Estimated by a model fitted to DFT

Q: What does estimated HSE06 give for Ba on Ga's site next to Ca on Ga's site in β-Ga2O3?
A: The binding energy in the neutral charge state is 1.05 eV.

Task: estimate the ML-HSE06 result for the Ga_P-V_P complex in zinc-blende InP.
Answer: binding energy of the neutral pair 1.21 eV

Task: estimate the ML-predicted HSE06 result for N on O's site next to Si on O's site in HfO2 (Pca21).
Answer: binding energy (positive if they attract) (N_O(-1) + Si_O(+2) → N_O–Si_O(+1)) 2.11 eV

Q: What does ML-predicted HSE06 give for interstitial vanadium adjacent to interstitial Cr in diamond cubic Si?
A: The E<sub>bind</sub> (Cr<sub>i</sub> (q = +1) + vanadium<sub>i</sub> (q = +1) ⇌ (Cr<sub>i</sub>–vanadium<sub>i</sub>) (q = +2), positive if bound) is 0.33 eV.

Q: What does ML-predicted HSE06 give for beryllium substituting for aluminum paired with a Li_Al substitution in corundum (Al2O3)?
A: The binding energy (positive if they attract) (Be_Al(+1) + Li_Al(+1) → Be_Al–Li_Al(+2)) is 0.53 eV.

Q: What does estimated HSE06 give for Cu on Ga's site next to interstitial F in zinc-blende GaAs?
A: The Fermi-level-dependent binding energy at the conduction band's bottom is -0.59 eV.

Task: estimate the estimated HSE06 result for Si substituting for C paired with a Mn interstitial in 4H-SiC.
Answer: association energy for Si_C(0) + Mn_i(0) → Si_C–Mn_i(0) 0.38 eV

Task: estimate the ML-predicted HSE06 result for Si at an Al site next to an extra, interstitial Be atom in wurtzite AlN.
Answer: binding energy for all-neutral constituents 0.64 eV

Task: estimate the surrogate HSE06 result for a nearest-neighbor pair of a phosphorus atom occupying an oxygen site and iron substituting for silicon in α-quartz SiO2.
Answer: binding energy (positive if they attract) (between neutral defects) 3.15 eV

Task: estimate the ML-estimated HSE06 result for Sr occupying one In site and a single Cu interstitial side by side in bixbyite In2O3 (Ia-3).
Answer: energy gain upon Sr_In(0) + Cu_i(+2) → Sr_In–Cu_i(+2) 1.05 eV

Task: estimate the ML-HSE06 result for the Sb_Mg-Mn_i complex in rock-salt MgO.
Answer: reaction energy gain for Sb_Mg(+3) + Mn_i(+3) → Sb_Mg–Mn_i(+6) -2.99 eV

Task: estimate the ML-estimated HSE06 result for a complex of Si substituting for Ga and a N_i interstitial in crystalline InGaZnO4, with Ga and Zn ordered in rows.
Answer: binding energy for E_F pinned at the conduction band's bottom 0.85 eV

Task: estimate the ML-predicted HSE06 result for a Ni_i interstitial beside C in place of one O atom in tetragonal SrTiO3 (I4/mcm).
Answer: charge-conserving binding energy for C_O(+6) + Ni_i(+2) → C_O–Ni_i(+8) -0.26 eV

Q: What does estimated HSE06 give for the first-neighbour pair formed by one C atom in an interstitial position and C at an interstitial site in wurtzite ZnO?
A: The binding energy evaluated at mid-gap is 1.5 eV.

Q: What does ML-predicted HSE06 give for Cu on Si's site next to interstitial Mn in sinoite (Si2N2O)?
A: The fixed-charge binding energy (q = -2) is 3.26 eV.

Task: estimate the ML-HSE06 result for C on O's site next to interstitial vanadium (V, which isn't a vacancy) in hexagonal La2O3 (P-3m1).
Answer: association energy (C_O^2+ + vanadium_i^3+ ⇌ (C_O-vanadium_i)^5+, positive if bound) 0.23 eV